Neural-network predictions for materials that may not exist

ML-HSE06 run on V2O5 (space group Pmmn), F(O) defect (remark: further charges may be stable) finished: transition level above valence band (+1/0) = 2.33 eV
ML-HSE06 run on InP (space group F-43m), P(i) defect (remark: further charges may be stable) finished: transition level above valence band (+1/0) = 0.81 eV